Values estimated by a neural network for known or invented materials (not simulated directly)

We ran ML-BEEF-vdW, on RPBE's structures on a (0001) slab of Cu6Si2Pd9 [P-31m] and found that its adsorption energy ΔE_S calculated with the BEEF-vdW functional is -0.9 eV.